ML estimates for real and hypothetical materials:

When the (100) surface of Zn2HgSiS4 (I-42m) is calculated with ML-r2SCAN+rVV10, the ionization potential (IP) is 6.1 eV.
We ran ML-r2SCAN+rVV10 on an Al1 Au1 S1 Se1(012) slab (I2_12_12_1) and found that its ionization potential (IP) is 6.0 eV.
When an As1 Ge2 In1(010) slab (Pmn2_1) is calculated with ML-r2SCAN+rVV10, the ionization potential (IP) is 4.5 eV.
We ran ML-r²SCAN on a Ga1 O4 Sc1 Zn1(011) slab (Imma) and found that its ionization potential (IP) is 5.2 eV.